Estimated by a model fitted to DFT

Calculations on cubic Th3P4(110) deposited on hexagonal CdSe(11-20) with surrogate r2SCAN+rVV10 yield a work of separation of 0.7 J/m².

With surrogate r2SCAN+rVV10, we obtain for AuCu3-type TmIn3(111) deposited on hexagonal Zr(0001) a work of separation of 2.9 J/m².

Calculations on cubic Ir(110) deposited on tetragonal TiAl(101) with surrogate r2SCAN+rVV10 yield a work of separation of 5.6 J/m².

With surrogate r2SCAN+rVV10, we obtain for P4/mmm FeNi(001) on C2/m Ti8Se3(001) a work of separation of 3.5 J/m².